amorphous Si₆Sb₁₉Te₆₆S₉
functional: ML-r2SCAN+D3
remark: a learned potential made the glass
predicted bandgap energy with band tails omitted: 1.01 eV

amorphous Si₀.₆₉Mg₀.₁₉La₀.₁₂O₁.₅₉₇N₀.₁₀₂
functional: ML-r2SCAN
remark: a learned potential made the glass
predicted electronic gap counting tail states: 3.88 eV

amorphous (SiO₂)₀.₈₀₂(Y₂O₃)₀.₁₃₈(La₂O₃)₀.₀₆
functional: ML-HSE06
remark: a learned potential made the glass
predicted electronic gap counting tail states: 5.84 eV

amorphous (La₂O₃)₀.₂₄₂(SiO₂)₀.₄₆(MgO)₀.₂₉₈
functional: ML-HSE06
remark: a learned potential made the glass
predicted electronic gap counting tail states: 5.53 eV